Estimates for ideal, clean interfaces

Formula, Theory, Remark, Result
BaPd(010)/Ti(10-11) stack, ML-estimated r2SCAN+rVV10, -, interface separation energy 1.9 J m-2
CoAl(100)/AuSn(10-11) stack, ML-estimated r2SCAN+rVV10, -, interface separation energy 3.8 J m-2
Pm-3m YMg(110) on Fm-3m CoSi2(111), ML-estimated r2SCAN+rVV10, -, interface separation energy 3 J m-2
LaPb3(110)/Mo3Ga(110) stack, ML-estimated r2SCAN+rVV10, -, interface separation energy 3.1 J m-2
SrHg(110)/FeSe2(001) stack, ML-estimated r2SCAN+rVV10, this method failed a lab check: work of separation, interface separation energy 1.7 J m-2
Mo5Si3(100)/FeNi(001) stack, ML-estimated r2SCAN+rVV10, -, interface separation energy 5 J m-2
Fm-3m TaN(100) on Cmcm SrSn(010), ML-estimated r2SCAN+rVV10, -, interface separation energy 0.8 J m-2
RuAl(110) on LaGaO3(120) (orthorhombic perovskite structure), ML-estimated r2SCAN+rVV10, this method failed a lab check: a work of adhesion's change between two substrates, work of interfacial separation per unit area 1.7 J m-2
NiSi2(111)/TaTe4(100) stack, ML-estimated r2SCAN+rVV10, -, interface separation energy 0.6 J m-2
W2C(010)/LuRh2(111) stack, ML-estimated r2SCAN+rVV10, -, interface separation energy 4.8 J m-2
P63/mmc Sr(10-10) on Pbcn Mo2C(111), ML-estimated r2SCAN+rVV10, -, interface separation energy 2.3 J m-2
GaAs(100)/PdSe2(001) stack, ML-estimated r2SCAN+rVV10, -, interface separation energy 0.6 J m-2
CuAu3(111)/Pt3Si(11-1) stack, ML-estimated r2SCAN+rVV10, -, interface separation energy 2.8 J m-2
P63/m Nb3Se4(10-10) on Cmc21 Si2N2O(110), ML-estimated r2SCAN+rVV10, this method failed a lab check: work of separation, interface separation energy 1.4 J m-2
Pd(111)/SrTiO3(110) stack, ML-estimated r2SCAN+rVV10, this method failed a lab check: work of separation, interface separation energy 1.3 J m-2
P-3m1 BaMg2P2(0001) on P21/c TaON(100), ML-estimated r2SCAN+rVV10, -, interface separation energy 1 J m-2
RhTe(10-10)/PdCoO2(01-12) stack, ML-estimated r2SCAN+rVV10, -, interface separation energy 0.9 J m-2
I41/amd YSi2(001) on Fdd2 Ba3P4(110), ML-estimated r2SCAN+rVV10, this method failed a lab check: work of separation, interface separation energy 1.1 J m-2
Y2BiO2(103)/Ti5Te4(110) stack, ML-estimated r2SCAN+rVV10, -, interface separation energy 0.8 J m-2
Au(111) on top of NbSi2(0001), ML-estimated r2SCAN+rVV10, "this method has passed no lab check, and failed one on pairs that react", work of interfacial separation per unit area 2.7 J m-2
WTe2(001)/LaH2(110) stack, ML-estimated r2SCAN+rVV10, -, interface separation energy 1 J m-2
Pd4Se(110)/V6Si5(110) stack, ML-estimated r2SCAN+rVV10, -, interface separation energy 4.4 J m-2
R-3m Sr2NI(11-20) on F-43m GaP(110), ML-estimated r2SCAN+rVV10, -, interface separation energy 0.6 J m-2
HfRu(110)/Zr5Ge3(10-10) stack, ML-estimated r2SCAN+rVV10, -, interface separation energy 4.1 J m-2